About these data: all values are estimated by a machine-learned model of the named method and are neither calculated nor measured. Some random noise has been added.

ML-r2SCAN | the Ga-on-Si substitution at the SiGe(110) face beneath a layer of Nb3Ge (remark: an idealized interface) | segregation energy (energy change on moving the dopant from inside the semiconductor to its most stable interface site) | about -0.7 eV
With exchange and correlation described by ML-r2SCAN, the interfacial segregation energy (energy at the preferred interface site, taking the semiconductor interior as zero) for one Zn atom in an interstitial position at the buried interface of PtGa2 (fluorite type)-covered Si(111) (remark: an idealized interface) is -1.6 eV.
This section concerns the S_Si substitutional defect at the interface between SrGe and Si(110) (remark: an idealized interface), whose interfacial dopant segregation energy in ML-r2SCAN is -3.2 eV.
Q: What is the ML-r2SCAN best-site segregation energy for substitutional Se at the interface of amorphous CaO on Si(001) (remark: an idealized interface; a learned potential made the glass)? A: -0.79 eV.
For one Sb atom in place of a host Ge atom at the interface that Ge(001) forms with ZrGe2 (remark: an idealized interface), the solute segregation energy (energy with the dopant at its preferred interface site less that with it in the semiconductor) expected from ML-r2SCAN is -1.31 eV.
For a single Mn interstitial sitting between the Y film and the Si(110) surface (remark: an idealized interface), we find the ML-r2SCAN best-site segregation energy to be -2.9 eV.
Evaluating the segregation energy per atom (most stable interface position minus a position inside the semiconductor) for substitutional Sb on the Si site at the Si(001) face beneath a layer of Ga (remark: an idealized interface) with ML-r2SCAN gives -1.3 eV.
The ML-r2SCAN data give the bulk-to-interface segregation energy for an interstitial Ta atom at the plane of contact between Ca5Ge3 and Ge(001) (remark: an idealized interface) as -1.63 eV.
In the case of B occupying one Si site at the interface that Si(111) forms with Ag3Sb (relaxed from COD 1510041) (remark: an idealized interface), the bulk-to-interface segregation energy from ML-r2SCAN is -0.3 eV.
